Ra32Te3Se8S21 (No. 65) by ML-HSE06 => clamped-ion dielectric permittivity ε(∞) 4.5
PtHf2Rh3 (P4/mmm) by ML-r2SCAN => heat of formation -0.9 eV atom⁻¹
Au2PtCa (100) surface (No. 123) by ML-RPBE => RPBE-calculated hydrogen adsorption energy ΔE_H* -0.3 eV
nickel phosphorus triselenide (NiPSe3) (No. 12) by ML-r²SCAN+rVV10 and PBEsol+U => total (electronic + ionic) dielectric constant 12
a-As26Ge40Te34 by ML-r²SCAN+rVV10 (remark: a learned potential made the glass) => dens. 5.3 g cm⁻³
Pd4TiHf2As4 (No. 129) by ML-r2SCAN => predicted band gap 0.0 eV
zinc diselenite (ZnSe2O5) (No. 60), F_O defect by ML-r²SCAN with HSE06 band edges (remark: further charges may be stable) => transition level ε(0/1−) measured from the VBM 2.6 eV
CuFeRh4S8 (F-43m), (110) surface, from the bulk band edges by ML-r²SCAN+rVV10 => VBM depth below vacuum 5.7 eV